Machine-learning estimates for possibly hypothetical materials:

Compound; Space group; System; Theory; Remark; Result
Li4HfO4; I-42m; absolute temperature 300 K; ML-r2SCAN+rVV10; -; κ_lat without phonon-isotope scattering 6.4 W/m·K
cubic ZrRh3(100)/hexagonal WC(10-10) interface; -; -; ML-r2SCAN+rVV10; this method failed a lab check; interface separation energy 5.43 J m-2
Fm-3m Pt(110) on P63/mmc Nb4AlC3(0001); -; -; ML-r2SCAN+rVV10; this method failed a lab check; interface separation energy 5.60 J m-2
CaTiSi2O7; Cmcm; (010) surface plane, from the bulk band edges; ML-DFT-r2SCAN; -; VBM depth below vacuum 6.63 eV
LiCu; Cmcm; (010) surface plane; ML-DFT-PBEsol; -; work function Φ 2.88 eV
Ba3GaSb3; Pnma; -; ML-r2SCAN+rVV10; -; electron effective mass 0.43 m₀
amorphous Ge15Pb8Te52Se25; -; -; an ML model of a learned potential; -; density ρ 5.19 g/cm3
SrAu2Ge9; I41/amd; -; ML-DFT-r2SCAN; -; ωp 2.67 eV
Si2Al2Sn; I4/mmm; -; ML-DFT-r2SCAN; -; ωp 6.22 eV
InAs/Al0.9375Ga0.0625Sb on Al0.625Ga0.375Sb(001); -; -; ML-HSE06 + spin-orbit coupling; this method failed a lab check; valence band offset of the first layer with respect to the second layer -0.16 eV
Rb6HgSe4; P63mc; -; ML-r2SCAN+rVV10; -; bulk modulus B0 18.5 GPa
MgSb2; I4122; -; ML-r2SCAN+rVV10; without LO-TO splitting; ω_max(Γ) 247 cm^-1